These calculated values have been blurred a little, so none is exact

With approximate HSE06, we obtain for a H_i interstitial beside a Si_Ga substitution in zinc-blende GaAs (space group F-43m) a pair binding energy (Si_Ga(+1) + H_i(-1) → Si_Ga–H_i(0)) of 0.88 eV.

Calculations on a vacant C site beside Sc substituting for Si in 4H-SiC (space group P63mc) with approximate HSE06 yield a binding energy (attraction positive) for Sc_Si(-1) + v_C(+2) → Sc_Si–v_C(+1) of 2.45 eV.

With approximate HSE06, we obtain for a single Zn atom replacing Ga and C substituting for O on neighbouring sites in β-Ga2O3 (remark: the host may rearrange around C_O–Zn_Ga(+5); C_O–Zn_Ga(+5) may not be converged) a binding energy (positive if they attract) (C_O(+4) + Zn_Ga(+1) → C_O–Zn_Ga(+5)) of 4.23 eV.

Calculations on the nearest-neighbour configuration of Sr occupying one La site and Si substituting for Al in rhombohedral perovskite LaAlO3 with approximate HSE06 yield a thermodynamic +1/0 level above the valence band of 0.09 eV.

Calculations on the first-neighbour pair formed by an interstitial H atom and the Hf_In substitutional defect in crystalline InGaZnO4, with Ga and Zn ordered in rows with approximate HSE06 yield a binding energy (positive if they attract) (Hf_In(+1) + H_i(+1) → Hf_In–H_i(+2)) of 0.14 eV.

Calculations on magnesium at a zinc site beside lithium on the zinc site in zincite (ZnO) with approximate HSE06 yield a 0/-1 ionization level above the VBM of 0.07 eV.

With approximate HSE06, we obtain for the nearest-neighbour pair of substitutional Zr on the Si site and substitutional C on the O site in α-quartz SiO2 (remark: C_O–Zr_Si(-1) has rearranged away from the named sites; C_O–Zr_Si(-2) has rearranged away from the named sites) a ε(-1/-2) − E_V of 4.74 eV.

With approximate HSE06, we obtain for the N_O-Sn_In complex in bixbyite In2O3 a thermodynamic +1/0 level above the valence band of 0.8 eV.

With approximate HSE06, we obtain for a nearest-neighbor pair of scandium replacing a hafnium atom and an Al_Hf substitution in HfZrO4 (space group Pc) (an ordered alloy) a binding energy (attraction positive) for Al_Hf(-1) + Sc_Hf(-1) → Al_Hf–Sc_Hf(-2) of -0.37 eV.

With approximate HSE06, we obtain for Zr occupying one Al site immediately neighbouring one La atom in place of a host Al atom in α-Al2O3 a binding energy (Fermi level at the valence band's top) of -0.43 eV.

With approximate HSE06, we obtain for one Sn atom in place of a host Hf atom as a nearest neighbour of the Ba_Hf substitutional defect in m-HfO2 a ε(-1/-2) referenced to the valence band edge of 1.35 eV.

Calculations on carbon replacing a gallium atom paired with indium on the gallium site in wurtzite GaN (space group P63mc) with approximate HSE06 yield a pair binding energy (C_Ga(+1) + In_Ga(0) + e⁻ → C_Ga–In_Ga(0)) of 0.12 eV.